Surrogate-model predictions (not first-principles results):

Compound	Space group	System	Method	Remark	Result
Tm3B5O12	Pmna, #53	N-on-O substitution	ML-HSE06	further charges may be stable; 4f levels left out	(0/1+) CTL above the VBM 0.88 eV
amorphous Fe66Al20Nb14 oxide	-	-	ML-r2SCAN+rVV10	a learned potential made the glass	Young's modulus 106 GPa
amorphous Se-As-Ga (28 at.% As and 17 at.% Ga, balance Se)	-	-	ML-r2SCAN+rVV10	a learned potential made the glass	density 4.56 g/cm3
Ag3CuCr8S12Br4	R-3m, #166	-	ML-r2SCAN+rVV10	-	CBM effective mass 1.05 m_e
Sr2Ca2ZrCdSe7	P-31m	-	ML-r2SCAN+rVV10	-	K0 53 GPa
yttrium borate (YBO3)	C2/c, #15	-	ML-r2SCAN	-	CBM effective mass 2.14 m_e
antimony (Sb)	R-3m, #166	isolated Mo solute atom	ML-r2SCAN+rVV10	-	E_sol relative to the pure solute element 2.26 eV
Mo with Re in solid solution (750 K)	-	-	ML-r2SCAN	-	free energy of solute segregation to grain boundaries -0.28 eV
TmFePb	Pnma	(210) surface	ML-r2SCAN	-	surface energy σ 0.93 J/m2
BeTl on amorphous Al2O3	-	-	ML-r2SCAN	a learned potential made the glass	unrelaxed work of separation 1.16 J/m2
film of Er2O2Se(0001) [P-3m1] on ZrO2(001) [P42/nmc]	-	-	ML-r2SCAN+rVV10 with HSE06 band edges	4f levels left out	ΔEv (Er2O2Se relative to ZrO2) 2.98 eV
amorphous yttrium tantalum silicon oxide (Y0.43Ta0.39Si0.18O1.98)	-	-	ML-r2SCAN	a learned potential made the glass	estimated Eg including tail states 4.02 eV
film of Pr2O2Se(01-11) [P-3m1] on InP(100) [F-43m], fit 4	-	-	ML-r2SCAN+rVV10 with HSE06 band edges	4f levels left out	ΔEv (Pr2O2Se relative to InP) -0.78 eV
AgHgSeF	Pmma	-	ML-r2SCAN	without LO-TO splitting	highest phonon wavenumber at q = 0 (without LO–TO splitting) 300 1/cm
(1 0 0)-oriented NbMgO3F surface	C2/m, #12	from the bulk band edges	ML-HSE06	-	ionization energy 9.08 eV
Zr4AsTe3	Cmmm	-	ML-r2SCAN	-	ρ(300 K) 67 uOhm cm